Estimated by a model fitted to DFT

Crystal  Theory  Remark  Result
Fd-3m C(100) with an I-42m NiSi3P4(100) overlayer  surrogate r2SCAN+rVV10  -  work of separation (WoS) 2.04 J/m^2
R-3m Bi2Se3(0001) with a P63/mmc Nd(0001) overlayer  surrogate r2SCAN+rVV10  this method failed a lab check: work of separation  work of separation (WoS) 1.94 J/m^2
P4/mmm TiAl(101) with a Pm-3m ThRh3(111) overlayer  surrogate r2SCAN+rVV10  -  work of separation (WoS) 4.37 J/m^2
Fm-3m PbSe(100) with an I4/mmm TiGa3(001) overlayer  surrogate r2SCAN+rVV10  this method failed a lab check: work of separation  work of separation (WoS) 1.39 J/m^2
W(110) on Sn-ended Zr2SnC(0001) (211 MAX structure)  surrogate r2SCAN+rVV10  this method has passed no lab check, and failed one on pairs that react  interfacial cleavage energy 3.55 J/m^2
Pm-3m VTc(100) with a Pnma Ir3Si4(100) overlayer  surrogate r2SCAN+rVV10  -  work of separation (WoS) 5.53 J/m^2
Ca(111) on KBr(001) (rock salt structure)  surrogate r2SCAN+rVV10  this method failed a lab check: a work of adhesion's change between two substrates  interfacial cleavage energy 0.22 J/m^2
Cmcm YGe(010) on Im-3m Nb(110)  surrogate r2SCAN+rVV10  -  work of separation (WoS) 3.13 J/m^2
Pm-3n Nb3Sn(111) with a P63/mmc Pt2Si3(0001) overlayer  surrogate r2SCAN+rVV10  -  work of separation (WoS) 4.46 J/m^2
Fm-3m HfC(100) on Pm-3m HoHg(100)  surrogate r2SCAN+rVV10  -  work of separation (WoS) 2.47 J/m^2
Fm-3m LaTe(100) with an I4/m Ti4O5(100) overlayer  surrogate r2SCAN+rVV10  -  work of separation (WoS) 1.25 J/m^2
Pm-3m FeCo(110) with a Fm-3m NiSi2(110) overlayer  surrogate r2SCAN+rVV10  -  work of separation (WoS) 4.01 J/m^2